Surrogate-model predictions

ML-HSE06 predicts that a nearest-neighbor pair of a Cu interstitial and Mg replacing a C atom in 3C-SiC (remark: shallow levels aren't counted) has a distance of the +1/0 level below the conduction band of 1.3 eV. ML-HSE06 gives a nearest-neighbor pair of an extra, interstitial Ni atom and an Y vacancy in cubic Y2O3 (remark: shallow levels aren't counted) a CBM-referenced depth of ε(-2/-3) of 1.28 eV. estimated HSE06 predicts that an extra Cr atom between lattice sites as a nearest neighbour of a single W atom replacing Zr in monoclinic ZrO2 [P21/c] has a binding energy (positive if they attract) (W_Zr(+1) + Cr_i(+1) → W_Zr–Cr_i(+2)) of 0.32 eV. estimated HSE06 gives interstitial silicon beside a chromium atom at an interstitial site in Si-I (remark: shallow levels aren't counted) an energy of the +2/+1 transition above the valence band top of 0.07 eV. ML-predicted HSE06 gives the K_W-Co_i pair in bulk 2H-WSe2 a binding energy (positive if they attract) (K_W(-1) + Co_i(+1) → K_W–Co_i(0)) of 0.9 eV. ML-estimated HSE06 predicts that a La_Ge substitution next to substitutional nickel on the germanium sublattice in rutile GeO2 [P42/mnm] (remark: shallow levels aren't counted) has a thermodynamic -2/-3 level above the valence band of 2.35 eV. surrogate r2SCAN gives Be_Si–V_Si pair in CoSi2 (fluorite-type) an energy barrier for diffusion (excluding formation) of 1.56 eV. ML-predicted HSE06 predicts that the nearest-neighbour configuration of a single H interstitial and the Zr-on-Hf substitution in baddeleyite-type HfO2 has a complex binding energy for total charge +1 of 0.01 eV.